Surrogate-model predictions

surrogate HSE06 predicts that Sn at a site normally held by Al next to Sn occupying one Al site in α-Al2O3 has a stabilization energy of the pair in Sn_Al(+1) + Sn_Al(+1) → Sn_Al–Sn_Al(+2) of -0.47 eV.
ML-estimated HSE06 gives the first-neighbour pair formed by one Na atom in an interstitial position and the Sc_Si substitutional defect in 4H-SiC in P63mc a binding energy (positive if they attract) (Sc_Si(-1) + Na_i(+1) → Sc_Si–Na_i(0)) of 0.8 eV.
ML-predicted HSE06 predicts that Br on O's site next to Ca on Sn's site in tetragonal rutile SnO2 has a binding energy evaluated at the conduction band's bottom of 1.38 eV.
ML-predicted HSE06 gives the In_Zn-Mg_Zn pair in wurtzite ZnO in P63mc a binding energy (attraction positive) for In_Zn(+1) + Mg_Zn(0) → In_Zn–Mg_Zn(+1) of -0.01 eV.
ML-predicted HSE06 hybrid DFT predicts that vanadium (V, which isn't a vacancy) on C's site next to interstitial Mn in C in Fd-3m has a pairing energy (vanadium(C)¹⁺ + Mn(i)²⁺ → (vanadium(C)–Mn(i))³⁺, isolated defects minus complex) of -0.31 eV.
estimated HSE06 predicts that one Li atom in an interstitial position next to one Sc atom in place of a host In atom in InGaZnO4 in P2/m (an ordered alloy) has a neutral binding energy of 0.07 eV.
ML-predicted HSE06 predicts that the Ga vacancy in the first coordination shell of N substituting for As in In0.5Ga0.5As, with In and Ga in alternate (001) planes (the real alloy is mostly random) has a neutral binding energy of 0.33 eV.
ML-estimated HSE06 gives Mn at an interstitial site and one O atom in an interstitial position side by side in silicon a E_B (neutral) of 0.65 eV.
ML-predicted HSE06 gives Ga on O's site next to Mo on La's site in rhombohedral perovskite LaAlO3 a binding energy for all-neutral constituents of 2.11 eV.
ML-estimated HSE06 predicts that Cd on Si's site next to interstitial Fe in orthorhombic Si2N2O has a binding energy (positive if they attract) (Fermi level at mid-gap) of 2.24 eV.
ML-estimated HSE06 gives the C_As-F_As complex in ZB GaAs a binding energy in the neutral charge state of 1.18 eV.
ML-HSE06 predicts that Nb substituting for Ce adjacent to interstitial Li in ceria (CeO2) in Fm-3m has an energy released by the reaction Nb_Ce(+2) + Li_i(+1) → Nb_Ce–Li_i(+3) of 0.2 eV.